Machine-learning estimates, not calculations

According to surrogate HSE06, a complex of P on the Zn site and interstitial Fe in zinc-blende ZnSe has a binding energy associated with P_Zn(+1) + Fe_i(0) → P_Zn–Fe_i(+1) of 0.69 eV.